Within ML-DFT (r2SCAN), RbUO3Br in P21/m (remark: without LO-TO splitting) is found to have a highest zone-center phonon frequency of 839 cm-1.